Within ML-r2SCAN, a neutral vacancy on the Sb sublattice (V_Sb) in tetragonal LaNiRhSbAs (space group P4/nmm) (Sb-rich) is found to have a ΔEf of 2.53 eV.